* hexagonal Na6SiGe2RuO11 in P-62c, hexagonal, F_{O} center: ML-r²SCAN with HSE06 band edges (remark: further charges may be stable) transition level above valence band (+1/0) 1.86 eV
* orthorhombic Rb6O2BrCl in Cmmm, orthorhombic, Ca_{Rb} center: ML-HSE (remark: further charges may be stable) transition level above valence band (+1/0) 1.94 eV
* triclinic CaAl2Si2O8 in P-1, triclinic, La_{Ca} center: ML-DD-RSH-CAM (remark: further charges may be stable) transition level above valence band (+1/0) 8.06 eV
* orthorhombic In2SnO5 in Cmcm, orthorhombic, F_{O} center: ML-r²SCAN with HSE06 band edges (remark: further charges may be stable) transition level above valence band (+1/0) 2.87 eV